ML-r2SCAN predicts that La₂Sn₂O₅Se₂ (I4/mmm) (temp. 300 K) has a frequency below which heat is carried (90%) of 191 cm-1.
ML-r2SCAN predicts that BaGaTaO5 (C2/c) (at 300 K) has a frequency below which heat is carried (90%) of 225 cm-1.
ML-r2SCAN gives ScIn₂AsO₃ (I2₁2₁2₁) (temp. 300 K) a frequency below which heat is carried (90%) of 130 cm-1.
ML-r2SCAN predicts that Sr₇MgTa₃₂O₈₈ (P312) (temp. 300 K) has a frequency below which heat is carried (90%) of 208 cm-1.